Estimated by a model fitted to DFT

We ran surrogate HSE06 on a complex of O on the In site and Ti replacing a Zn atom in InGaZnO4 (space group P2/m) (an ordered alloy) and found that its binding energy (positive if they attract) (between neutral defects) is 1.94 eV. When B occupying one Ga site in the first coordination shell of Zr substituting for Ga in β-Ga2O3 is calculated with ML-HSE06, the binding energy in the neutral charge state is 0.19 eV. When the Mn_Al-Sn_Al complex in w-AlN is calculated with surrogate HSE06, the binding energy (positive if they attract) (Mn_Al(-1) + Sn_Al(+1) → Mn_Al–Sn_Al(0)) is 0.61 eV. We ran estimated HSE06 on Hf substituting for La immediately neighbouring one Ba atom in place of a host Al atom in rhombohedral LaAlO3 (space group R-3c) and found that its fixed-charge binding energy (q = +3) is 0.46 eV. We ran estimated HSE06 on substitutional Li on the Al sublattice beside a Hf atom occupying an Al site in theta-Al2O3 (space group C2/m) and found that its binding energy evaluated at the valence band's top is -0.21 eV. We ran surrogate HSE06 on the Mg_Si substitutional defect with one Mo atom in place of a host Si atom as its nearest neighbour in 4H-SiC (space group P63mc) and found that its binding energy (positive if they attract) (between neutral defects) is 2.47 eV. We ran ML-estimated HSE06 on N substituting for O next to a Ta_Ti substitution in anatase TiO2 (space group I41/amd) and found that its binding energy (positive if they attract) (Fermi level at the conduction band's bottom) is 0.05 eV. When the 1NN complex of the O interstitial with N occupying one O site in α-quartz SiO2 (space group P3221) is calculated with ML-estimated HSE06, the neutral binding energy is 2.02 eV. We ran ML-estimated HSE06 on Te on O's site next to interstitial Fe in Hf0.5Zr0.5O2 in hafnia's polar orthorhombic form, with Hf and Zr in alternate (001) planes and found that its pair binding energy at total charge -4 is 0.43 eV. When a missing oxygen atom paired with an extra, interstitial potassium atom in rock-salt MgO is calculated with ML-predicted HSE06, the neutral complex dissociation energy is 0.77 eV. When a complex of substitutional C on the Ga sublattice and F substituting for N in wurtzite GaN (space group P63mc) is calculated with estimated HSE06, the binding energy of the pair in charge state +3 is 0.68 eV. We ran ML-HSE06 on W on Zr's site next to interstitial K in monoclinic ZrO2 and found that its binding energy associated with W_Zr(0) + K_i(+1) → W_Zr–K_i(+1) is 0.19 eV. When a nearest-neighbor pair of substitutional Zn on the Ge sublattice and a P_O substitution in tetragonal GeO2 is calculated with ML-HSE06, the pair binding energy at total charge +3 is 4.9 eV. When Ge on Zn's site next to interstitial Be in zinc-blende ZnTe is calculated with ML-estimated HSE06, the charge-neutral pair binding energy is 0.45 eV. We ran ML-predicted HSE06 on a single Cd atom replacing La directly beside a single Hf atom replacing La in hexagonal La2O3 and found that its binding energy with the Fermi level at the conduction band's bottom is 0.2 eV. We ran surrogate HSE06 on silicon in place of one hafnium atom beside an As_O substitution in monoclinic HfO2 (space group P21/c) and found that its pair binding energy for a Fermi level at the host's own trapped hole's level is 2.23 eV. We ran ML-predicted HSE06 on the As_Ga-Sr_Ga complex in zinc-blende GaAs and found that its fixed-charge binding energy (q = -1) is 0.28 eV. We ran ML-estimated HSE06 on a nearest-neighbor pair of a Ca_In substitution and an Al atom occupying an In site in c-In2O3 and found that its reaction energy gain for Al_In(+1) + Ca_In(+1) → Al_In–Ca_In(+2) is 0.31 eV. When the C interstitial paired with N at a site normally held by O at nearest-neighbour distance in wurtzite ZnO is calculated with estimated HSE06, the energy released by the reaction N_O(0) + C_i(+1) → N_O–C_i(+1) is 2.47 eV. When a single Bi atom replacing Si as a nearest neighbour of Li at an interstitial site in silicon is calculated with surrogate HSE06, the binding energy (positive if they attract) (Bi_Si(0) + Li_i(+1) + e⁻ → Bi_Si–Li_i(0)) is 0.18 eV. We ran ML-estimated HSE06 on an extra, interstitial hydrogen atom beside silver in place of one beryllium atom in wurtzite BeO (space group P63mc) and found that its binding energy associated with Ag_Be(-1) + H_i(+1) → Ag_Be–H_i(0) is 1.5 eV. We ran estimated HSE06 on Li on the Cd site paired with a Te vacancy in cubic CdTe and found that its fixed-charge binding energy (q = +1) is 0.74 eV. When O on the N site next to interstitial Li in beta-Si3N4 (space group P63/m) is calculated with ML-estimated HSE06, the neutral binding energy is 2.9 eV. When a complex of a Nb atom occupying a Mo site and a missing Mo atom in molybdenite (MoS2) (space group P63/mmc) is calculated with ML-HSE06, the binding energy (attraction positive) for Nb_Mo(-1) + v_Mo(0) → Nb_Mo–v_Mo(-1) is 0.21 eV.